Surrogate-model predictions

estimated r2SCAN+rVV10 run on Re (0001) (P63/mmc) covered by FeCo (110) (Pm-3m) finished: work of separation = 4.86 J/m^2
estimated r2SCAN+rVV10 run on Pm-3m CoGa(110) on R-3m LiPb(11-20) finished: work of separation = 1.63 J/m^2
estimated r2SCAN+rVV10 run on CoSn (20-21) (P6/mmm) covered by VB (010) (Cmcm) finished: work of separation = 3.64 J/m^2
estimated r2SCAN+rVV10 run on Pbcn V2C(010) on I-42d SiO2(101) (remark: this method failed a lab check: work of separation) finished: work of separation = 2.98 J/m^2
estimated r2SCAN+rVV10 run on Pm-3m YB6(111) on Pm-3m VTc(100) finished: work of separation = 3.75 J/m^2
estimated r2SCAN+rVV10 run on Pt2Si (101) (I4/mmm) covered by ZrPtGe (001) (Pnma) finished: work of separation = 3.37 J/m^2
estimated r2SCAN+rVV10 run on Nd (0001) (P63/mmc) covered by TiGa3 (001) (I4/mmm) finished: work of separation = 2.67 J/m^2
estimated r2SCAN+rVV10 run on GeO2 (10-10) (P3121) covered by NiSi2 (111) (Fm-3m) (remark: this method failed a lab check: work of separation) finished: work of separation = 2.34 J/m^2
estimated r2SCAN+rVV10 run on I4/mcm Cr5B3(101) on Fd-3m ZrMo2(110) finished: work of separation = 5.3 J/m^2
estimated r2SCAN+rVV10 run on Pd7Se2 (10-1) (P21/c) covered by Ta3S2 (010) (Aem2) finished: work of separation = 1.11 J/m^2
estimated r2SCAN+rVV10 run on AlB2 (10-12) (P6/mmm) covered by ScPt (111) (Pm-3m) finished: work of separation = 2.99 J/m^2
estimated r2SCAN+rVV10 run on LaAsTe (100) (Pnma) covered by WC (10-11) (P-6m2) (remark: this method failed a lab check: work of separation) finished: work of separation = 2.09 J/m^2
estimated r2SCAN+rVV10 run on P63/mmc C(0001) on Cmcm YGe(001) finished: work of separation = 0.57 J/m^2
estimated r2SCAN+rVV10 run on Ba3V2O8 (01-15) (R-3m) covered by TiIr3 (110) (Pm-3m) (remark: this method failed a lab check: work of separation) finished: work of separation = 1.45 J/m^2
estimated r2SCAN+rVV10 run on AgCl (100) (Fm-3m) covered by RbI (100) (Fm-3m) finished: work of separation = 0.37 J/m^2
estimated r2SCAN+rVV10 run on Ga2O3 (01-12) (R-3c) covered by PdCu3 (100) (Pm-3m) (remark: this method failed a lab check: work of separation) finished: work of separation = 1.68 J/m^2